## ordered IrCl2.5Br0.5 [Amm2, no. 38]
ML-HSE06 results
predicted band-gap energy: 2.3 eV

## Ca5Ir2NF15 [I-4, no. 82]
ML-DD-RSH-CAM with spin-orbit coupling results
predicted band-gap energy: 5.2 eV

## ordered Ga2Si0.75Ge0.25O5 [P-4, no. 81]
ML-DD-RSH-CAM with spin-orbit coupling results
predicted band-gap energy: 7.2 eV

## Mg3Te2SeO12 [I-4m2]
ML-HSE06 results
predicted band-gap energy: 3.9 eV